These calculated values have been blurred a little, so none is exact

Q: What does approximate hybrid DFT (HSE06) give for the lanthanum–magnesium complex (LaHf–MgHf) in HfO2 (hafnium oxide) (Pca2_1) (remark: the host may rearrange around La_Hf–Mg_Hf(+2); the host may rearrange around La_Hf(+1); the host may rearrange around Mg_Hf(+1))?
A: The binding energy (energy cost of separating the pair) for (La_Hf-Mg_Hf) (q = +2) from La_Hf (q = +1) + Mg_Hf (q = +1) is 0.5 eV.

Task: estimate the approximate hybrid DFT (HSE06) result for Si on Al's site next to Zn on Al's site in α-Al2O3 (R-3c).
Answer: transition level ε(2+/+) measured from the VBM 0.13 eV

Q: What does approximate hybrid DFT (HSE06) give for Hf on Ga's site next to Si on Ga's site in beta-Ga2O3 (C2/m)?
A: The binding energy (energy cost of separating the pair) for (Hf_Ga-Si_Ga) (q = +2) from Hf_Ga (q = +1) + Si_Ga (q = +1) is 0.06 eV.

Q: What does approximate hybrid DFT (HSE06) give for the lanthanum–nitrogen complex (LaZr–NO) in monoclinic ZrO2?
A: The binding energy (energy cost of separating the pair) for (La_Zr-N_O) (q = 0) from La_Zr (q = -1) + N_O (q = +1) is 0.61 eV.

Task: estimate the approximate hybrid DFT (HSE06) result for Ge on Si's site next to interstitial Cl in diamond cubic Si (Fd-3m).
Answer: binding energy (energy cost of separating the pair) for (Ge_Si-Cl_i) (q = 0) from Ge_Si (q = 0) + Cl_i (q = 0) -0.09 eV

Task: estimate the approximate hybrid DFT (HSE06) result for the boron–germanium complex (BSi–GeSi) in 4H-SiC (P6_3mc).
Answer: transition level ε(0/-) measured from the VBM 0.13 eV